Neural-network predictions for known or invented materials (not first-principles results)

amorphous Ta₂₉Si₆₅P₆ by ML-DFT (r2SCAN) (remark: a learned potential made the glass) => density (d) 8.08 g/cm³
Sn₆₇Al₃₃ glass by ML-r2SCAN+rVV10 (remark: a learned potential made the glass) => density (d) 5.41 g/cm³
amorphous 62HfO₂·18.5SrO·8.7Al₂O₃·10.9TiO₂ by ML-r2SCAN+rVV10 (remark: a learned potential made the glass) => density (d) 7.16 g/cm³
amorphous Si₁₁Sb₄₁Te₄₈ by ML-r2SCAN+rVV10 (remark: a learned potential made the glass) => density (d) 5.47 g/cm³
amorphous 82.4SnO₂·13.5In₂O₃·4.1Al₂O₃ by ML-r2SCAN+rVV10 (remark: a learned potential made the glass) => density (d) 6.49 g/cm³
amorphous (GeO₂)₀.₅₄(ZrO₂)₀.₄₆ by ML-r2SCAN+rVV10 (remark: a learned potential made the glass) => density (d) 4.72 g/cm³
amorphous 36.6Al₂O₃·23.2Ga₂O₃·18.8In₂O₃·21.4WO₃ by ML-r2SCAN+rVV10 (remark: a learned potential made the glass) => density (d) 5.13 g/cm³
amorphous Al48B47La5 oxynitride with 24% N by ML-r2SCAN+rVV10 (remark: a learned potential made the glass) => density (d) 2.92 g/cm³
amorphous Ge45Te26Al16Ti13 oxide by ML-r2SCAN+rVV10 (remark: a learned potential made the glass) => density (d) 4.27 g/cm³
amorphous P57Co31B12 by ML-DFT (r2SCAN) (remark: a learned potential made the glass) => density (d) 4.97 g/cm³
amorphous 75Y₂O₃·20Al₂O₃·5Ta₂O₅ by ML-r2SCAN+rVV10 (remark: a learned potential made the glass) => density (d) 5.05 g/cm³
amorphous Ge13Se41S46 by ML-r2SCAN+rVV10 (remark: a learned potential made the glass) => density (d) 3.21 g/cm³
amorphous Si₀.₇₄Al₀.₂₆O₀.₈₂₁N₀.₆₉₉ by ML-r2SCAN+rVV10 (remark: a learned potential made the glass) => density (d) 2.84 g/cm³
Zr₄₃Y₃₇W₂₀ glass by ML-DFT (r2SCAN) (remark: a learned potential made the glass) => density (d) 7.21 g/cm³
amorphous Ge₁₄As₁₈Te₆₈ by ML-r2SCAN+rVV10 (remark: a learned potential made the glass) => density (d) 5.38 g/cm³
amorphous 67.1SiO₂·14.9B₂O₃·9.3P₂O₅·8.7GeO₂ by ML-r2SCAN+rVV10 (remark: a learned potential made the glass) => density (d) 2.31 g/cm³